Surrogate-model predictions for materials that may not exist (not simulated directly).

K2Zn2ThSe3Te2 (Cmcm) by ML-r²SCAN -> E_f -1.30 eV/atom
NiCr5Ho6S11 (P1, #1) by ML-r2SCAN+rVV10 -> E_f -1.67 eV/atom
GaRh2Ce2 (P-1, #2) by ML-r²SCAN -> E_f -0.83 eV/atom
Mo5Au4Mg (P4/mmm, #123) by ML-r²SCAN -> E_f 0.01 eV/atom
Tc3OsN2 (P-6m2, #187) by ML-r²SCAN -> E_f -0.15 eV/atom
La11Sb3Te9Se4S (I4/mmm, #139) by ML-r2SCAN+rVV10 -> E_f -1.90 eV/atom
Ni3SrBa5 (P2/m, #10) by ML-r²SCAN -> E_f 0.04 eV/atom
Ba5N2Se2 (C2/m) by ML-r2SCAN+rVV10 -> E_f -1.35 eV/atom